Crystal & Symmetry & System & Method & Remark & Result \\
\hline
Co$_{2}$BSb & No. 166 & - & ML-LDA & - & E$_{f}$ -0.13 eV/atom \\
amorphous zinc indium magnesium oxide (In/(Zn+In+Mg) = 0.27, Mg/(Zn+In+Mg) = 0.19) & - & - & ML-r2SCAN+rVV10 & a learned potential made the glass & E$_{form}$ -1.82 eV/atom \\
Ti-Mn-Ga compound TiMn$_{2}$Ga & No. 59 & (001) slab & an ML model of the study of adsorption in HSE06+D4 (starting from r2SCAN's structures) & - & N adsorption energy (HSE06+D4) -1.89 eV \\
Ge6 Mn4 Y1 & P4/mmm & - & ML-r²SCAN & - & compression modulus 84 GPa \\
amorphous Si58La19B18Ca5 oxide & - & - & ML-r2SCAN+rVV10 & a learned potential made the glass & E$_{form}$ -3.08 eV/atom \\
YSi–Ge(111) interface & - & - & ML-r2SCAN with HSE06 band edges & this method failed a lab check & Schottky barrier Φ$_{n}$ 0.47 eV \\
amorphous B-Si-Co (43 at.% Si and 8 at.% Co, balance B) & - & - & ML-r²SCAN & a learned potential made the glass & E$_{form}$ 0.20 eV/atom \\
Mg-Zr-Ir compound MgZrIr & No. 62 & - & ML-r2SCAN+rVV10 & - & compression modulus 125 GPa \\
scandium tantalum germanide Sc$_{2}$TaGe$_{2}$ & No. 127 & - & ML-r²SCAN & - & predicted band-gap energy 0.00 eV \\
amorphous Se-Si-Ge (39 at.% Si and 19 at.% Ge, balance Se) & - & - & ML-r2SCAN+D3 & a learned potential made the glass & E$_{form}$ -0.17 eV/atom \\
yttrium cobalt oxide Y$_{3}$CoO$_{6}$ & No. 148 & Ni$_{Co}$ & ML-HSE06 & further charges may be stable & ε(0/-) − E$_{v}$ 1.38 eV \\
amorphous La-Se-Nb (27 at.% Se and 4 at.% Nb, balance La) & - & - & ML-r²SCAN & a learned potential made the glass & ε$_{s}$ 21.5 \\
CaHfO3 & Pnma & (001) surface & an ML model of the study of adsorption in HSE06 (starting from r2SCAN's structures) & - & HSE06 ΔE$_{ads}$(H) 0.97 eV \\
niobium copper oxide Nb$_{3}$Cu$_{9}$O$_{4}$ & No. 123 & - & ML-r²SCAN & - & compression modulus 173 GPa \\
GaAs$_{0.1875}$Sb$_{0.8125}$–InAs$_{0.75}$P$_{0.25}$ heterointerface, pseudomorphic on GaSb(001) & - & - & ML-HSE06 + spin-orbit coupling & this method failed a lab check & valence band offset E$_{v}$(GaAs$_{0.1875}$Sb$_{0.8125}$) − E$_{v}$(InAs$_{0.75}$P$_{0.25}$) 0.58 eV \\
BaWO$_{3}$F$_{2}$ & No. 6 & (010) slab & ML-r²SCAN & - & E$_{vac}$ − E$_{VBM}$ 7.33 eV \\
vanadium bismuth chloride V$_{4}$BiCl$_{6}$ & No. 55 & - & ML-r2SCAN+rVV10 & - & E$_{f}$ -1.30 eV/atom \\
Sc$_{2}$Cr$_{2}$Co$_{3}$Re$_{2}$B$_{3}$ & No. 15 & - & ML-r²SCAN & - & E$_{f}$ -0.32 eV/atom \\
lead sulfide PbS$_{2}$ & No. 140 & T = 300 K & ML-r2SCAN+rVV10 & - & isotopically pure κ$_{ph}$ 1.25 W/m·K \\
a-ZrO$_{2}$/largely disordered CuIr interface, with 2 interfacial O atoms per nm² & - & - & ML-r²SCAN & a learned potential made the glass & work of separation with slabs frozen at the interface geometry 2.07 J m-2 \\
Al$_{0.5}$Ga$_{0.5}$As$_{0.75}$P$_{0.25}$–Al$_{0.3125}$Ga$_{0.6875}$As heterointerface, pseudomorphic on InAs$_{0.0625}$P$_{0.9375}$(001) & - & - & ML-HSE06 + spin-orbit coupling & this method failed a lab check & conduction band offset E$_{c}$(Al$_{0.3125}$Ga$_{0.6875}$As) − E$_{c}$(Al$_{0.5}$Ga$_{0.5}$As$_{0.75}$P$_{0.25}$) -0.11 eV \\
amorphous As46Sb7S35Te12 & - & - & ML-r2SCAN+rVV10 & a learned potential made the glass & dens. 4.14 g/cc \\
Rb$_{4}$Ba$_{3}$CaBi$_{3}$Pd & No. 5 & V$_{Bi}$ (q = 0), Bi-rich & ML-r²SCAN & - & ΔE$_{f}$ 2.70 eV \\
cubic YB$_{6}$(110) deposited on SiO$_{2}$(110) [I$\bar{4}$2d] & - & - & ML-r2SCAN+rVV10 with HSE06 band edges & this method failed a lab check & Schottky barrier Φ$_{n}$ 3.01 eV \\
Sc2Mn3Ir & R-3m & (20-25) surface & ML-r²SCAN & - & workfunction 3.52 eV \\
Y$_{8}$GeTe$_{4}$Se$_{3}$ & No. 166 & (0001) slab & ML-r2SCAN+rVV10 & - & surface energy σ 1.11 J m-2 \\
TiN(001) on top of HfSi$_{2}$(111) (C49 type) & - & - & ML-r2SCAN+rVV10 & this method failed a lab check & separation work 1.44 J m-2 \\
Al$_{0.75}$Ga$_{0.25}$P–InAs heterointerface, pseudomorphic on InP(001) & - & - & ML-HSE06 + spin-orbit coupling & this method failed a lab check & conduction band offset E$_{c}$(InAs) − E$_{c}$(Al$_{0.75}$Ga$_{0.25}$P) -0.50 eV \\
AlAs$_{0.5625}$Sb$_{0.4375}$–Al$_{0.875}$Ga$_{0.125}$As heterointerface, pseudomorphic on GaSb(110) & - & - & ML-HSE06 + spin-orbit coupling & this method failed a lab check & conduction band offset E$_{c}$(Al$_{0.875}$Ga$_{0.125}$As) − E$_{c}$(AlAs$_{0.5625}$Sb$_{0.4375}$) -0.38 eV \\
Ca$_{6}$Al$_{8}$GaNi$_{8}$Ag & No. 11 & - & ML-r²SCAN & without LO-TO splitting & maximum zone-center phonon frequency (no LO-TO splitting) 362 1/cm \\
cesium scandium oxide CsScO$_{2}$ & No. 129 & - & ML-HSE06 & - & predicted band-gap energy 4.95 eV \\
Ba-In-Ga compound Ba$_{3}$In$_{3}$Ga & No. 12 & - & ML-r²SCAN & - & compression modulus 26.9 GPa \\